Calculated results with some random noise added

Calculations on a complex of Cu on the Zn site and Li on the Zn site in wurtzite ZnO in P6₃mc with approximate HSE06 hybrid DFT (remark: a level of Li_Zn(0) may be missing; Li_Zn probably holds its hole too weakly here) yield an Eb for neutral pair from neutral constituents (energy cost of separating the pair) of 0.63 eV.
With approximate HSE06 hybrid DFT, we obtain for Zr on Hf's site next to interstitial H in HfO2 in Pca21 a (+/-) transition level below the conduction band of 1.68 eV.
Calculations on a complex of F on the O site and Sb on the Ge site in argutite (GeO₂) with approximate HSE06 hybrid DFT yield an Eb for Fermi energy at mid-gap (energy cost of separating the pair) of -0.48 eV.
Calculations on a complex of C on the O site and C on the O site in low quartz (SiO₂) with approximate HSE06 hybrid DFT yield an Eb for neutral pair from neutral constituents (energy cost of separating the pair) of 4.57 eV.
With approximate HSE06 hybrid DFT, we obtain for O on As's site next to Si on Ga's site in zinc-blende GaAs in F-43m a (2+/0) transition level above the valence band of 1.03 eV.
Calculations on a complex of Zn on the In site and Zr on the In site in cubic In₂O₃ with approximate HSE06 hybrid DFT yield a (2+/+) double donor level above the valence band of 0.2 eV.
Calculations on a complex of Al on the Ga site and B on the Ga site in wurtzite GaN in P6₃mc with approximate HSE06 hybrid DFT yield an Eb for Fermi energy at mid-gap (energy cost of separating the pair) of -0.42 eV.
Calculations on Ga on Sb's site next to Si on Sb's site in zinc-blende GaSb in F-43m with approximate HSE06 hybrid DFT yield an Eb for Fermi energy at the conduction band edge (energy cost of separating the pair) of -0.82 eV.